Rough figures, taken from calculations and perturbed at random

Ge [Fd-3m], Mn atom at an interstitial site with charge +2, diamond-cubic, unpaired electrons: 5; approximate r2SCAN; activation energy for migration (in all three dimensions) 0.72 eV